Surrogate-model predictions (not simulated directly):

Calculations on TiMnGeO5 (Pnnm) with ML-r2SCAN+U shifted to the HSE06 gap yield an estimated absorption edge offset above Eg of 0.21 eV.
Calculations on NbBi3O7 (C222_1) with ML-r2SCAN shifted to the HSE06 gap + spin-orbit coupling yield an estimated absorption edge offset above Eg of 0.21 eV.
Calculations on RbAs2Se3 (R-3m) with ML-r2SCAN+rVV10 shifted to the HSE06 gap yield an estimated absorption edge offset above Eg of 0.20 eV.
With ML-r2SCAN shifted to the HSE06 gap, we obtain for CdPb2O4 (Fmm2) an estimated absorption edge offset above Eg of 0.45 eV.
With ML-r2SCAN+U shifted to the HSE06 gap, we obtain for MgRuF6 (R-3) an estimated absorption edge offset above Eg of 0.06 eV.
Calculations on LaCeCs2S4 (P2/m) with ML-r2SCAN+rVV10 shifted to the HSE06 gap yield an estimated absorption edge offset above Eg of 0.22 eV.
Calculations on Cu2MgAs2O8 (P21/c) with ML-r2SCAN shifted to the HSE06 gap yield an estimated absorption edge offset above Eg of 0.05 eV.
Calculations on Cs2LiSbF6 (Fm-3m) with ML-r2SCAN shifted to the HSE06 gap yield an estimated absorption edge offset above Eg of 0.13 eV.
With ML-r2SCAN+rVV10 shifted to the HSE06 gap, we obtain for PbCs2Br4 (I4/mmm) an estimated absorption edge offset above Eg of 0.00 eV.
With ML-r2SCAN+rVV10 shifted to the HSE06 gap, we obtain for As2SnS4 (Pnma) an estimated absorption edge offset above Eg of 0.21 eV.
With ML-r2SCAN shifted to the HSE06 gap, we obtain for SrNbO6As (P2_1/c) an estimated absorption edge offset above Eg of 0.11 eV.
With ML-r2SCAN+rVV10 shifted to the HSE06 gap, we obtain for VCs7As3H2Br15Cl8 (Imm2) an estimated absorption edge offset above Eg of 0.43 eV.
With ML-r2SCAN+U shifted to the HSE06 gap, we obtain for CuLa4SrGe2O12 (P2_1) an estimated absorption edge offset above Eg of 0.19 eV.
With ML-r2SCAN+U shifted to the HSE06 gap, we obtain for CrCePb2O6 (P2_1/c) an estimated absorption edge offset above Eg of 0.13 eV.
Calculations on C5H6N2O5 (P-1) with ML-r2SCAN+rVV10 shifted to the HSE06 gap yield an estimated absorption edge offset above Eg of 0.09 eV.
Calculations on AlMnY2O6 (P2_1/c) with ML-r2SCAN+U shifted to the HSE06 gap yield an estimated absorption edge offset above Eg of 0.22 eV.